About these data: all values are estimated by a machine-learned model of the named method and are neither calculated nor measured. Some random noise has been added.

Evaluating the pair binding strength (energy by which the neutral pair lies below its separate neutral constituents) for the nearest-neighbour configuration of B occupying one Ge site and the Pd_i defect in SiGe, ordered as zinc blende (the real alloy is random) with ML-HSE06 gives 1.01 eV.
The interstitial trapping energy for an extra Na atom between lattice sites bound to a cluster of two C substituted next to a vacancy in germanium (remark: all defects neutral), according to ML-HSE06, is 3.61 eV.
The ML-HSE06 number for the pairwise binding energy of substitutional W on the Si site immediately neighbouring the Mo_i defect in silicon (remark: all defects neutral) is 2.2 eV.
In the case of a single Li interstitial attached to the vacancy-dopant cluster Ge4V in silicon (remark: all defects neutral), the interstitial-to-cluster binding energy from ML-HSE06 is about 1.8 eV.
System: the As-on-Si substitution as a nearest neighbour of an interstitial Ta atom in SiGe (F-43m); functional: ML-HSE06; binding energy (drop in energy from two distant neutral defects to one neutral pair): about 0.5 eV.
For a pair of adjacent defects in silicon comprising the Li interstitial and the F-on-Si substitution, we find the ML-HSE06 neutral-pair binding energy (positive when the pair is more stable than its separate neutral parts) to be 1.66 eV.
The value we adopt for the ML-HSE06 neutral complex binding energy of a single Ga atom replacing Ge directly beside substitutional Pd on the Si site in SiGe, ordered as zinc blende (the real alloy is random) is about 0.6 eV.
The table lists the ML-HSE06 pair binding energy for Bi occupying one Ge site with the Se-on-Ge substitution as its nearest neighbour in germanium (remark: all defects neutral) as 0.8 eV.
Question: For a substitutional Ge atom directly beside interstitial Ti in silicon, what is the defect binding energy (pair and separate parts all uncharged, positive means bound) in ML-HSE06? Answer: 0.5 eV.
If you need the capture energy (drop in energy on adding one neutral interstitial to the neutral cluster) for germanium containing the Li interstitial attached to the dopant-decorated vacancy Si2V, ML-HSE06 gives 1.4 eV.
Estimated cumulative binding energy for the C4V cluster in germanium (remark: all defects neutral) (ML-HSE06): about 0.61 eV.
